Machine-learning estimates, not calculations

Nb₅Si₃(110) deposited on AgCoO₂(0001) by estimated r²SCAN+rVV10 (remark: this method failed a lab check: work of separation) -> interface separation energy 2.97 J/m²
Ni₂B(101) deposited on RbAlF₄(100) by estimated r²SCAN+rVV10 (remark: this method failed a lab check: work of separation) -> interface separation energy 0.71 J/m²
VIr₃(100) deposited on δ-NbN(100) by estimated r²SCAN+rVV10 -> interface separation energy 3.86 J/m²
P-421c Pd4Se(001) on Pm-3m TlCl(100) by estimated r²SCAN+rVV10 (remark: this method failed a lab check: work of separation) -> interface separation energy 1.24 J/m²
BiSe₂(100) deposited on Ba₂ZnN₂(001) by estimated r²SCAN+rVV10 -> interface separation energy 1.06 J/m²
TiAl(110) deposited on BaMgF₄(010) by estimated r²SCAN+rVV10 (remark: this method failed a lab check: work of separation) -> interface separation energy 0.66 J/m²
Ca₂GeO₄(100) deposited on MgAl₂C₂(101̄1) by estimated r²SCAN+rVV10 -> interface separation energy 1.53 J/m²
LaS(100) deposited on LaSeF(101̄0) by estimated r²SCAN+rVV10 (remark: this method failed a lab check: work of separation) -> interface separation energy 1.01 J/m²
BeO(101̄0) deposited on BiSe₂(101̄) by estimated r²SCAN+rVV10 -> interface separation energy 0.47 J/m²
NiSi(001) deposited on ZnP₂(001) by estimated r²SCAN+rVV10 (remark: this method failed a lab check: work of separation) -> interface separation energy 1.63 J/m²
Pa-3 PdSb2(111) on R-3m TlSbTe2(0001) by estimated r²SCAN+rVV10 (remark: this method failed a lab check: work of separation) -> interface separation energy 1.01 J/m²
P63/mmc Ta4AlC3(0001) on R-3 MgPdF6(01-12) by estimated r²SCAN+rVV10 (remark: this method failed a lab check: work of separation) -> interface separation energy 5.03 J/m²
P63mc Ru7B3(10-10) on P2/c ScTaO4(010) by estimated r²SCAN+rVV10 (remark: this method failed a lab check: work of separation) -> interface separation energy 1.43 J/m²
Cr(110) deposited on CoSi₂(110) by estimated r²SCAN+rVV10 -> interface separation energy 4.08 J/m²
KHoS₂(101̄4) deposited on ZnSe(110) by estimated r²SCAN+rVV10 -> interface separation energy 0.57 J/m²
AgMg(110) on RhSi(110) (FeSi structure) by estimated r²SCAN+rVV10 (remark: this method has passed no lab check, and failed one on pairs that react) -> work of interfacial separation per unit area 2.28 J/m²